Q: What does ML-r2SCAN+rVV10 give for Ca2AgSb6Pb3 (space group P-6m2, #187)?
A: The formation energy per atom is -0.3 eV/atom.

Q: What does ML-r2SCAN give for Al14Fe3La2 (space group Cm, #8)?
A: The formation energy per atom is -0.3 eV/atom.

Task: estimate the ML-r2SCAN+rVV10 result for ZnSb15Si16Te48 (space group R3, #146).
Answer: formation energy per atom -0.1 eV/atom

Q: What does ML-r2SCAN give for BiIrCo2 (space group F-43m, #216)?
A: The formation energy per atom is 0.3 eV/atom.

Q: What does ML-r2SCAN give for TaFrN2 (space group I-42d, #122)?
A: The formation energy per atom is -1.1 eV/atom.

Task: estimate the ML-r2SCAN result for ZnNb2 (space group Fd-3m, #227).
Answer: formation energy per atom 0.0 eV/atom

Task: estimate the ML-r2SCAN result for Mo8VTa2 (space group P63/mmc, #194).
Answer: formation energy per atom -0.1 eV/atom

Q: What does ML-r2SCAN give for Ti3Sc5N8 (space group P3m1, #156)?
A: The formation energy per atom is -2.1 eV/atom.

Task: estimate the ML-HSEsol result for Be7Li16KSi8Te31Br (space group Cm, #8).
Answer: formation energy per atom -0.7 eV/atom

Q: What does ML-r2SCAN give for CrAlB2O6 (space group P2/c, #13)?
A: The formation energy per atom is -2.7 eV/atom.

Task: estimate the ML-r2SCAN result for AuBiS2 (space group C2/c, #15).
Answer: formation energy per atom -0.2 eV/atom

Q: What does ML-r2SCAN give for Sc4ZrHf2O7 (space group Fmmm, #69)?
A: The formation energy per atom is -3.0 eV/atom.